Predictions of a model fitted to DFT for possibly hypothetical materials

When austinite calcium zinc arsenate hydroxide is calculated with ML-r²SCAN, the intensity of the strongest IR band is 1026 km/mol.